Within an ML model of a learned potential, glassy Ga₀.₁₆Ge₀.₁₉Te₀.₃₅Se₀.₃ is found to have a density of 4.94 g/cm³.